# Values estimated by a neural network for real and hypothetical materials

When KCuCdGeS4 [Pc] (temperature: 300) is calculated with ML-r2SCAN, the mean lattice thermal conductivity with one isotope of each element at 300 K by the Boltzmann equation in r2SCAN is 0.95 W/(m K).
We ran ML-r2SCAN on Nb4Ga [Fmmm, #69] and found that its plasma frequency is 4.56 eV.
We ran ML-r2SCAN on the (001) surface of SnO2 [P-1] (from the bulk band edges) and found that its ionization energy is 8.51 eV.
We ran ML-r2SCAN on glassy 70.2SiO2–17La2O3–12.9TiO2 (mol%) (remark: a learned potential made the glass) and found that its predicted gap with tail states is 3.56 eV.
We ran ML-r2SCAN+rVV10 on P63/mmc Mg(10-11) on Fm-3m LiI(110) (remark: this method failed a lab check) and found that its work of separation is 0.29 J/m².
We ran ML-HSE06 with spin–orbit coupling on a SiGe (9.375% Ge)/MgS heterostructure on Si(110) (remark: this method failed a lab check) and found that its hole barrier from the first layer into the second is 2.26 eV.
We ran ML-HSE06 on RbNdTh2O6 [P21/m] and found that its formation energy is -3.39 eV per atom.
When the (10-1) surface plane of TlCeSiS4 [P-1, #2] is calculated with ML-r2SCAN+rVV10, the surface energy is 0.35 J/m².